Estimates from a network trained on simulations for materials that may not exist (not calculations):

[ML-DFT-r2SCAN] Ag1 Mg2 Sn1 [P4/mmm]: shear modulus = 14 GPa